ML-HSE06 + SOC predicts that InSb/MgTe, strained to InP (001) (remark: this method failed a lab check) has a conduction band step from InSb to MgTe of 0.81 eV.

ML-HSE06 + SOC gives MgSe/In0.6875Al0.3125As0.6875P0.3125, strained to Al0.4375Ga0.5625Sb (001) (remark: this method failed a lab check) a conduction band step from MgSe to In0.6875Al0.3125As0.6875P0.3125 of -0.76 eV.

ML-HSE06 + SOC gives Al0.75Ga0.25As/Si0.03125Ge0.96875 on In0.25Ga0.75As(001) (remark: this method failed a lab check) a conduction band step from Al0.75Ga0.25As to Si0.03125Ge0.96875 of -0.30 eV.

ML-HSE06 + SOC predicts that ZnSTe (Te content 68.75%)/MgSSe (Se content 18.75%), strained to GaAs (001) (remark: this method failed a lab check) has a conduction band step from ZnS0.3125Te0.6875 to MgS0.8125Se0.1875 of 0.16 eV.

ML-HSE06 + SOC predicts that In0.3125Ga0.6875As0.75P0.25/InGaP (In content 12.5%), strained to In0.6875Ga0.3125As (001) (remark: this method failed a lab check) has a conduction band step from In0.3125Ga0.6875As0.75P0.25 to In0.125Ga0.875P of 0.27 eV.

ML-HSE06 + SOC gives InAsP (P content 81.25%)/InGaAs (In content 68.75%), strained to InP (001) (remark: this method failed a lab check) a conduction band step from InAs0.1875P0.8125 to In0.6875Ga0.3125As of -0.33 eV.

ML-HSE06 + SOC predicts that In0.25Al0.75As0.625P0.375/AlSb, strained to GaSb (001) (remark: this method failed a lab check) has a conduction band step from In0.25Al0.75As0.625P0.375 to AlSb of 0.67 eV.

ML-HSE06 + SOC predicts that In0.0625Al0.6875Ga0.25As/AlGaP (Al content 37.5%), strained to GaAs (001) (remark: this method failed a lab check) has a conduction band step from In0.0625Al0.6875Ga0.25As to Al0.375Ga0.625P of -0.31 eV.